These notes report only estimates from a machine-learned model of what the named methods would give, not calculations or measurements. Some random noise has been added.

For reference, the ML-estimated r2SCAN+rVV10 relaxed work of separation for Cr(110) bonded to Y2SiO5(001) (X2 oxyorthosilicate structure) with Al at 2.8 atoms per nm² in between (remark: this method failed a lab check: a work of adhesion's change between two substrates) is about 2.09 J/m2.
Our ML-estimated HSE06 estimate of the defect-defect binding energy for Au occupying one Ge site with substitutional Se as its nearest neighbour in germanium (remark: all defects neutral) is 1.7 eV.
Estimated dopant segregation energy for an extra Mn atom between lattice sites at the CaGe2/Si(111) interface (remark: an idealized interface) (ML-estimated r2SCAN): -0.3 eV.
Within the ML-estimated r2SCAN+rVV10 approximation, the relaxed work of adhesion for a film of TiAl(101) on PtCoO2(01-12) (delafossite structure) with 8.0 Al atoms per square nanometre at the interface (remark: this method has passed no lab check, and failed one on pairs that react) takes the value 2.7 J/m2.
ML-estimated HSE06 puts the neutral-pair binding energy (positive when the pair is more stable than its separate neutral parts) for the first-neighbour pair formed by B substituting for Ge and Pt occupying one Ge site in germanium at -0.53 eV.
The ML-estimated HSE06 functional places the neutral complex binding energy for a single Ag interstitial trapped at a vacancy left by a missing N atom in GaN (P63mc) at 4.0 eV.
For reference, the ML-estimated r2SCAN interfacial work of separation (both surfaces relaxed, impurity retained by the one that binds it more strongly) for Al(001) on C40-type TaSi2(11-21) with 9.6 O atoms per square nanometre where the two meet (remark: not checked against measurements) is about 0.60 J/m2.
As for SiGe, ordered as zinc blende (the real alloy is random) containing N at a site normally held by Ge and Mn occupying one Ge site as nearest neighbours, the neutral-pair binding energy with ML-estimated HSE06 comes out at 2.0 eV.
In the ML-estimated HSE06 description of an extra S atom between lattice sites paired with Ni on the Ge sublattice at nearest-neighbour distance in SiGe (F-43m), the binding energy (drop in energy from two distant neutral defects to one neutral pair) is 1.4 eV.
The table lists the ML-estimated r2SCAN interfacial segregation energy for interstitial Zr sitting between the amorphous Sn0.6Zn0.4O1.6 film and the Si(001) surface (remark: an idealized interface; a learned potential made the glass) as -3.1 eV.
For a system consisting of In(101) in contact with B-ended MgB2(0001) (aluminium diboride structure) across an interface containing an amount of Cl equivalent to 0.62 ML (remark: this method has passed no lab check, and failed one on pairs that react), the ML-estimated r2SCAN+rVV10 relaxed work of separation is 1.1 J/m2.
With the ML-estimated HSE06 functional, the defect-pair binding energy for a complex of Cu at an interstitial site and substitutional As on the Si site at nearest-neighbour separation in SiGe, ordered as zinc blende (the real alloy is random) (remark: all defects neutral) works out to 0.10 eV.
Result for Na(110)/ZrO2(111) (baddeleyite structure) with a sheet density of 1.3e15 B atoms per cm² between film and substrate (remark: not checked against measurements), ML-estimated r2SCAN level, work of separation: about 0.5 J/m².
The short answer is that the ML-estimated HSE06 binding energy (energy released when two neutral defects form a neutral pair) for Hf0.5Zr0.5O2 in hafnia's polar orthorhombic form, with Hf and Zr in alternate (001) planes with an interstitial S atom sitting right next to the Au_i defect is 1.3 eV.
